1. VO2Cl (vanadium dioxide chloride) in P4/n, (110) facet: ML-r²SCAN+rVV10 ionization energy 8.32 eV
2. (201) BiSb3Se6 surface in P21/m: ML-r2SCAN meta-GGA ionization energy 5.23 eV
3. (201) Ca2HfSe4 surface in Cmmm: ML-r²SCAN+rVV10 ionization energy 5.37 eV
4. (101) Cu3AgP8 surface in P21: ML-r2SCAN meta-GGA ionization energy 4.80 eV
5. (1-10) GdIn31O48 surface in P1: ML-r2SCAN meta-GGA ionization energy 6.05 eV
6. (10-1) Li2ZrS3 surface in C2/m: ML-r2SCAN meta-GGA ionization energy 5.92 eV
7. (10-1) Ce3Tl3Mo6S8O16 surface in P1: ML-r²SCAN+U+rVV10 ionization energy 4.94 eV
8. (10-10) Rb2Cd2Ge2O7 surface in P-31m: ML-r²SCAN+rVV10 ionization energy 4.66 eV
9. (032) ScGaHfO5 surface in P-1: ML-r2SCAN meta-GGA ionization energy 6.94 eV
10. (110) chalcopyrite CaGeN2 surface: ML-r²SCAN+rVV10 ionization energy 4.53 eV
11. (121) LiNH2SO3 surface in Pca21: ML-r2SCAN meta-GGA ionization energy 6.96 eV
12. (0001) CsGa4Ge2O10 surface in P3: ML-r2SCAN meta-GGA ionization energy 3.66 eV
13. Ba4As2Te in I-42d, (100) surface: ML-r2SCAN meta-GGA ionization energy 3.49 eV
14. (12-32) ordered Rb0.5Na2.5As surface in R3: ML-r²SCAN+rVV10 ionization energy 2.39 eV
15. (001) MgSiTeO5 surface in P212121: ML-r²SCAN+rVV10 ionization energy 6.94 eV
16. AlTiMo3O8 in P63mc, (10-10) surface: ML-r²SCAN+U ionization energy 5.09 eV